ML estimates for materials that may not exist:

* Ga2GeO5 (Cmcm), F on O's site, in the growth that favours it most: ML-r²SCAN with HSE06 band edges (remark: further charges may be stable) defect formation energy E^f for a mid-gap Fermi level -0.7 eV
* low-temperature Ag7PS6 argyrodite, chlorine substituting for sulfur, in the growth environment that most promotes this defect: ML-r²SCAN with HSE06 band edges (remark: further charges may be stable) defect formation energy E^f for a mid-gap Fermi level 0.4 eV
* Tl2PbIn2S5 (Cm), In on Pb's site, in the growth that favours it most: ML-r²SCAN with HSE06 band edges (remark: further charges may be stable) defect formation energy E^f for a mid-gap Fermi level 0.3 eV
* Dion–Jacobson RbPrNb2O7 (Imma, No. 74), chlorine substituting for oxygen: an ML model of the study of a defect (r²SCAN, against HSE06's band edges) (remark: further charges may be stable) ΔH_f of the defect at E_F = E_VBM + E_g/2 in its most favorable growth limit 0.2 eV
* SeO2 (P212121), interstitial Cl: an ML model of the study of a defect (r²SCAN, against HSE06's band edges) (remark: further charges may be stable) ΔH_f of the defect at E_F = E_VBM + E_g/2 in its most favorable growth limit 2.2 eV
* KNaY2F8 (Pmmm), interstitial Na, in the growth that favours it most: ML-r²SCAN with HSE06 band edges (remark: further charges may be stable) defect formation energy E^f for a mid-gap Fermi level -1.8 eV
* arsenopyrite-type FeSbS, phosphorus substituting for sulfur, in the growth environment that most promotes this defect: ML-r²SCAN with HSE06 band edges (remark: further charges may be stable) defect formation energy E^f for a mid-gap Fermi level 0.4 eV
* InAlP2 (P-4m2, No. 115), hydrogen interstitial: an ML model of the study of a defect (r²SCAN, against HSE06's band edges) (remark: further charges may be stable) ΔH_f of the defect at E_F = E_VBM + E_g/2 in its most favorable growth limit 2.0 eV
* AgZnAlF6 (P-31c, No. 163), promethium substituting for silver, in the growth environment that most promotes this defect: ML-r²SCAN with HSE06 band edges (remark: further charges may be stable) defect formation energy E^f for a mid-gap Fermi level 3.3 eV
* AuAlTe2 (Ibam, No. 72), hydrogen interstitial, in the growth environment that most promotes this defect: ML-r²SCAN+rVV10 with HSE06 band edges (remark: further charges may be stable) defect formation energy E^f for a mid-gap Fermi level 1.4 eV
* Cs8Zn11GeS16 (P1, No. 1), lithium substituting for zinc: an ML model of the study of a defect (r²SCAN, against HSE06's band edges, with one trapped carrier's self-interaction removed) (remark: further charges may be stable) ΔH_f of the defect at E_F = E_VBM + E_g/2 in its most favorable growth limit -0.3 eV
* MgZn7Se8 (F-43m, No. 216), nitrogen substituting for selenium, in the growth environment that most promotes this defect: ML-r²SCAN with HSE06 band edges (remark: further charges may be stable) defect formation energy E^f for a mid-gap Fermi level 1.6 eV
* spinel Lu2CdSe4, indium substituting for cadmium, in the growth environment that most promotes this defect: ML-r²SCAN+rVV10 with HSE06 band edges (remark: further charges may be stable) defect formation energy E^f for a mid-gap Fermi level -0.4 eV
* Tl2ZnGeS4 (Pmn21, No. 31), sulfur-site vacancy: an ML model of the study of a defect (r²SCAN, against HSE06's band edges) (remark: further charges may be stable) ΔH_f of the defect at E_F = E_VBM + E_g/2 in its most favorable growth limit 0.9 eV
* Cd4Te3Se (P-43m), interstitial S, in the growth that favours it most: ML-r²SCAN+rVV10 with HSE06 band edges (remark: further charges may be stable) defect formation energy E^f for a mid-gap Fermi level 1.6 eV
* Ti3(BO3)4 (R-3), Ti vacancy: an ML model of the study of a defect (r²SCAN, against HSE06's band edges) (remark: further charges may be stable) ΔH_f of the defect at E_F = E_VBM + E_g/2 in its most favorable growth limit 6.0 eV
* RhAl3N4 (P-43m, No. 215), silicon substituting for nitrogen: an ML model of the study of a defect (r²SCAN, against HSE06's band edges, with one trapped carrier's self-interaction removed) (remark: further charges may be stable) ΔH_f of the defect at E_F = E_VBM + E_g/2 in its most favorable growth limit 6.8 eV
* MgB2C2 (Cmce, No. 64), samarium substituting for magnesium, in the growth environment that most promotes this defect: ML-r²SCAN with HSE06 band edges (remark: further charges may be stable) defect formation energy E^f for a mid-gap Fermi level 0.7 eV
* Te4PtW2Se2 (Pca21, No. 29), chlorine substituting for selenium, in the growth environment that most promotes this defect: ML-r²SCAN+rVV10 with HSE06 band edges (remark: further charges may be stable) defect formation energy E^f for a mid-gap Fermi level 1.2 eV
* copper vanadium selenide (P-43m, No. 215), hydrogen interstitial, in the growth environment that most promotes this defect: ML-r²SCAN with HSE06 band edges (remark: further charges may be stable) defect formation energy E^f for a mid-gap Fermi level 1.8 eV
* Cu2InAlTe4 (I-4, No. 82), iron substituting for copper, in the growth environment that most promotes this defect: ML-r²SCAN+rVV10 with HSE06 band edges (remark: further charges may be stable) defect formation energy E^f for a mid-gap Fermi level 0.7 eV
* LaBO3 (P21/m), Sn on B's site, in the growth that favours it most: ML-r²SCAN with HSE06 band edges (remark: further charges may be stable) defect formation energy E^f for a mid-gap Fermi level 1.8 eV
* Zr2TiO6 (Pbcn), Fe on Ti's site: an ML model of the study of a defect (r²SCAN+rVV10, against HSE06's band edges) (remark: further charges may be stable) ΔH_f of the defect at E_F = E_VBM + E_g/2 in its most favorable growth limit 0.3 eV
* AlHf3N5 (P-31m, No. 162), molybdenum substituting for aluminum: an ML model of the study of a defect (r²SCAN, against HSE06's band edges) (remark: further charges may be stable) ΔH_f of the defect at E_F = E_VBM + E_g/2 in its most favorable growth limit 0.3 eV
* Cu6NbVSe8 (P-42m, No. 111), arsenic substituting for selenium, in the growth environment that most promotes this defect: ML-r²SCAN+rVV10 with HSE06 band edges (remark: further charges may be stable) defect formation energy E^f for a mid-gap Fermi level 0.8 eV
* CdO (Fm-3m), Li on Cd's site, in the growth that favours it most: ML-r²SCAN with HSE06 band edges (remark: further charges may be stable) defect formation energy E^f for a mid-gap Fermi level 1.4 eV
* InVO4 (I41/amd), Al on In's site, in the growth that favours it most: ML-r²SCAN with HSE06 band edges (remark: further charges may be stable) defect formation energy E^f for a mid-gap Fermi level 1.2 eV
* BiGaMoO6 (P31c, No. 159), nitrogen substituting for oxygen: an ML model of the study of a defect (r²SCAN, against HSE06's band edges) (remark: further charges may be stable) ΔH_f of the defect at E_F = E_VBM + E_g/2 in its most favorable growth limit 2.8 eV
* Lu3ScO6 (Ia-3, No. 206), zirconium substituting for lutetium: an ML model of the study of a defect (r²SCAN, against HSE06's band edges) (remark: further charges may be stable) ΔH_f of the defect at E_F = E_VBM + E_g/2 in its most favorable growth limit -1.7 eV
* Zn2SeS (R3m, No. 160), aluminum substituting for zinc, in the growth environment that most promotes this defect: ML-r²SCAN with HSE06 band edges (remark: further charges may be stable) defect formation energy E^f for a mid-gap Fermi level -0.2 eV
* Sr2Ca8MgZn3Se14 (Imma, No. 74), zinc-site vacancy, in the growth environment that most promotes this defect: ML-r²SCAN+rVV10 with HSE06 band edges (remark: further charges may be stable) defect formation energy E^f for a mid-gap Fermi level 0.6 eV
* HfW3Cl10 (C2/m), S on Cl's site: an ML model of the study of a defect (r²SCAN+rVV10, against HSE06's band edges) (remark: further charges may be stable) ΔH_f of the defect at E_F = E_VBM + E_g/2 in its most favorable growth limit 0.5 eV